crystal  space group  method  remark  result
ScTi2Rh2  I4/mmm  ML-r²SCAN  -  plasma frequency 3.34 eV
monoclinic Sb3Te2S2  C2/m  ML-r²SCAN+rVV10  -  predicted band gap 0.00 eV
Hf7ZrO16  F-43m  ML-PBEsol  -  static permittivity 34.7
SrSnO3/YScxIn1−xO3 (x = 0.5) heterojunction on a (001) KNbO3 substrate  -  an ML model of a dielectric-dependent hybrid+SOC  this method failed a lab check  electron barrier from the first layer into the second 2.63 eV